Surrogate-model predictions

MAX-phase Zr2InN(0001) on fcc Pd(111); ML-predicted r²SCAN+rVV10; work of separation: 5.36 J/m²
tetragonal BaZrN2(001) on cubic MgRh2O4(100); ML-predicted r²SCAN+rVV10; work of separation: 2.72 J/m²
cubic BeSe(110) on trigonal GaAsO4(01-12); ML-predicted r²SCAN+rVV10; work of separation: 1.22 J/m²
NaCl-type HoS(100) on orthorhombic perovskite NaMgF3(101); ML-predicted r²SCAN+rVV10 (remark: this method failed a lab check: work of separation); work of separation: 1.16 J/m²
tetragonal TiAl(001) on tetragonal Sn(110); ML-predicted r²SCAN+rVV10; work of separation: 3.2 J/m²
Fm-3m YH2(111) on I4/mmm OsAl2(001); ML-predicted r²SCAN+rVV10 (remark: this method failed a lab check: work of separation); work of separation: 2.15 J/m²
C2/m AlNbO4(001) on Fm-3m PbF2(111); ML-predicted r²SCAN+rVV10; work of separation: 0.76 J/m²
hexagonal La10Si8O3(10-10) on TiSi2(010) [Cmcm]; ML-predicted r²SCAN+rVV10; work of separation: 2.2 J/m²
tetragonal Co2B(101) on orthorhombic ScAlN2(110) [wurtzite (10-10)]; ML-predicted r²SCAN+rVV10 (remark: this method failed a lab check: work of separation); work of separation: 2.32 J/m²
Ni(001) on Mo-ended SrMoO3(001) (cubic perovskite structure); ML-predicted r²SCAN+rVV10 (remark: this method has passed no lab check, and failed one on pairs that react); work of separation: 2.75 J/m²
Fd-3m PrMg2(110) on Pmc21 ScAlN2(110) [wurtzite (10-10)]; ML-predicted r²SCAN+rVV10 (remark: this method failed a lab check: work of separation); work of separation: 2.02 J/m²
tetragonal Ta2Se(001) on trigonal MgBr2(0001); ML-predicted r²SCAN+rVV10 (remark: this method failed a lab check: work of separation); work of separation: 0.28 J/m²
AuCu3-type TmIn3(100) on hexagonal Tb(0001); ML-predicted r²SCAN+rVV10; work of separation: 2.46 J/m²
monoclinic TaSb2(001) on tetragonal ZrO2(100); ML-predicted r²SCAN+rVV10 (remark: this method failed a lab check: work of separation); work of separation: 2 J/m²
hexagonal Mg(0001) on perovskite NdScO3(100); ML-predicted r²SCAN+rVV10 (remark: this method failed a lab check: work of separation); work of separation: 1.04 J/m²
ZnAl2O4(001) (spinel structure)/Al(111) interface; ML-predicted r²SCAN+rVV10 (remark: this method failed a lab check: a work of adhesion's change between two substrates); work of separation: 0.96 J/m²